Estimates, from a fitted model

Columns: ML-estimated compression modulus [GPa]; ML-estimated Young modulus [GPa]; ML-estimated average volume per atom [Å³ per atom]; ML-estimated thermal conductivity [W m⁻¹ K⁻¹]
Nb2NiSbIr2 is 220 217 16.14 3.9
Zn0.7Mn0.3Fe2F6 is 100 88 12.10 2.9
Ba0.92N4Sb8.98Ge3.02 is 45 57 24.2 1.8
In3Te2Au is 40 43.7 27.6 0.63
Co2Ni (P6/mmm) is 190 218 11.00 130
Zr3C2 is 170 252 15.40 29
Y3Si2 is 77 132 24.0 2.5
Yb2Mg3As4 is 58 90 23.0 3.0
Ta0.2Mo0.8B2 is 290 474 8.66 44
FeAsRh is 160 150 13.80 5.3
In0.08Al1.92Se3 is 41 53 24.9 1.4
Co0.7912Mn0.0688Te (P63/mmc) is 63 85 19.71 6.1
CaFeAs is 65 93 19.40 3.6
Mn0.4536Zn0.0394Fe2.473O4 is 180 162 10.59 6.9
ErHoO3 is 160 197 13.93 3.0
GeB2Mo5 is 270 361 12.71 22
HoAl2Pd is 100 144 18.49 24
Co2O3 is 240 295 8.95 17
TmMn3P7O22 is 62 86 12.64 2.3
LiK is 5.7 4.61 43.7 55
YAu0.354B5.546 is 190 325 9.78 26
YOs3 (P63/mmc) is 240 216 16.93 10
GdN12 is 22 28.3 15.10 2.6
LiS is 32 49.6 16.98 2.5
Lu0.08La0.92MnO3.15 is 130 171 12.01 6.6
Ho0.04Er0.96 is 45 70 30.5 9
Rh0.57Ir0.43Te1.63 is 76 95 22.4 11
Pt2Cr3N (P4132) is 260 281 12.27 4.0
Ag6Se4Sr is 54 44.4 22.6 0.30
MnNiBi is 79 94 18.79 20
Na0.4H0.6TmO2 is 100 134 11.94 2.6
Hg4GeS6 (Cc) is 41 45.7 23.3 0.59